ML estimates for materials that may not exist (not calculations)

With ML-r2SCAN, we obtain for Zr2ZnAl3 (P63/mmc) a C33 of 243 GPa.
With ML-r²SCAN+rVV10 shifted to the HSE06 gap, we obtain for PbSnW2O8 (P21) a predicted energy difference ΔE (absorption onset minus band gap) of 0.146 eV.
Calculations on Pnnm InS(010) on Pm-3m SmRh(111) with ML-r²SCAN+rVV10 yield a shortest film–substrate distance of 2.35 Å.
Calculations on Rb3Mg2I7 (I4/mmm) with ML-r²SCAN + spin-orbit coupling yield a SOC-induced valence-band spin splitting of 0.00 meV.
Calculations on TaZr4Ag (P4/mmm) with ML-r2SCAN yield a negative of the ratio of the real to the imaginary part of the permittivity at 633 nm of 0.29.
Calculations on SrMgAu5 (P4/mmm) with ML-r2SCAN yield a R(650 nm) of 75.6 %.
Calculations on CaGa4O7 (Pmn21) with ML-r²SCAN shifted to the HSE06 gap yield a direct optical absorption onset E_onset at 10 μm⁻¹ of 5.41 eV.
Calculations on PtAuCr2 (P4/mmm) with ML-r2SCAN yield a wavelength of the reflectance dip of 547 nm.